Surrogate-model predictions

{"compound": "VRh3(110) (Pm-3m) deposited on Cu(110) (Fm-3m)", "method": "ML-predicted r2SCAN+rVV10", "work per unit area to separate the interface into two free surfaces [J m-2]": 3.89}
{"compound": "TiN(001) in contact with Li-terminated LiAlO2(101)", "method": "ML-predicted r2SCAN+rVV10", "remark": "this method failed a lab check: a work of adhesion's change between two substrates", "reversible work per unit area to separate the interface into two free surfaces [J m-2]": 0.72}
{"compound": "Cd(0001) (P6_3/mmc) deposited on BP(110) (F-43m)", "method": "ML-predicted r2SCAN+rVV10", "remark": "this method failed a lab check: work of separation", "work per unit area to separate the interface into two free surfaces [J m-2]": 1}
{"compound": "MoSi2(101) (I4/mmm) deposited on Li(110) (Im-3m)", "method": "ML-predicted r2SCAN+rVV10", "work per unit area to separate the interface into two free surfaces [J m-2]": 2.38}
{"compound": "Ru(0001) (P6_3/mmc) deposited on GaAs(100) (F-43m)", "method": "ML-predicted r2SCAN+rVV10", "remark": "this method failed a lab check: work of separation", "work per unit area to separate the interface into two free surfaces [J m-2]": 3.21}
{"compound": "Pm-3m YPt3(110) on Cmcm TlI(001)", "method": "ML-predicted r2SCAN+rVV10", "remark": "this method failed a lab check: work of separation", "work per unit area to separate the interface into two free surfaces [J m-2]": 1.58}
{"compound": "Pnma SrTa2O6(001) on Fd-3m La2Zr2O7(110)", "method": "ML-predicted r2SCAN+rVV10", "work per unit area to separate the interface into two free surfaces [J m-2]": 1.39}
{"compound": "Pm-3m ScRh3(111) on P-62m Pd2Si(0001)", "method": "ML-predicted r2SCAN+rVV10", "work per unit area to separate the interface into two free surfaces [J m-2]": 3.63}
{"compound": "Cr(110) (Im-3m) deposited on ScN(100) (Fm-3m)", "method": "ML-predicted r2SCAN+rVV10", "remark": "this method failed a lab check: work of separation", "work per unit area to separate the interface into two free surfaces [J m-2]": 2.13}
{"compound": "KAlF4(001) (P4/mbm) deposited on GaN(10-10) (P6_3mc)", "method": "ML-predicted r2SCAN+rVV10", "work per unit area to separate the interface into two free surfaces [J m-2]": 0.36}
{"compound": "Ti3Al(20-21) (P6_3/mmc) deposited on VB2(10-12) (P6/mmm)", "method": "ML-predicted r2SCAN+rVV10", "work per unit area to separate the interface into two free surfaces [J m-2]": 4.84}
{"compound": "Nb3Ge(110) (Pm-3n) deposited on ThGe(100) (Fm-3m)", "method": "ML-predicted r2SCAN+rVV10", "work per unit area to separate the interface into two free surfaces [J m-2]": 2.76}